Calculated results with some random noise added

Compound & Space group & System & Theory & Remark & Result \\
\hline
polar orthorhombic HfO2 & - & F on O's site next to La on Hf's site & approximate HSE06 & - & energy released by the reaction F_O(+1) + La_Hf(-1) → F_O–La_Hf(0) 0.46 eV \\
crystalline InGaZnO4, with Ga and Zn ordered in rows & - & W at a site normally held by In next to the Sn_In substitutional defect & approximate HSE06 & - & neutral binding energy -0.52 eV \\
β-Ga2O3 & C2/m & titanium atom occupying a gallium site paired with a gallium vacancy & approximate HSE06 & v_Ga can rearrange into a lower defect & neutral complex dissociation energy 3.11 eV \\
3C-SiC & - & B_Si substitution next to substitutional C on the Si sublattice & approximate HSE06 & - & complex binding energy for total charge 0 0.5 eV \\
hexagonal GaN & - & single H interstitial paired with one N atom in an interstitial position at nearest-neighbour distance & approximate HSE06 & - & binding energy (positive if they attract) (between neutral defects) 2.72 eV \\
cubic GaAs & - & single Ga atom replacing As directly beside the As vacancy & approximate HSE06 & Ga_As–v_As(-3) can rearrange into a lower defect; Ga_As–v_As can rearrange into a lower defect; v_As can rearrange into a lower defect & binding energy (positive if they attract) (Fermi level at the conduction band's bottom) 0.1 eV \\
Si-I & - & 1NN complex of N at a site normally held by Si with an extra Ni atom between lattice sites & approximate HSE06 & the host may rearrange around N_Si–Ni_i(-1) & pair binding energy for a Fermi level at mid-gap 0.31 eV \\